Estimates from a network trained on simulations for possibly hypothetical materials:

[ML-r²SCAN with HSE06 band edges] Cs3(CO3)F (R-3c), O vacancy (remark: further charges may be stable): transition level above valence band (+1/0) = 2.34 eV